Within ML-r2SCAN with HSE06 band edges, a tantalum vacancy defect in ZnZrTa2O8 in P2 (in the growth that favours it most) (remark: further charges may be stable) is found to have an energy of defect formation with the Fermi level at the gap centre of 4.92 eV.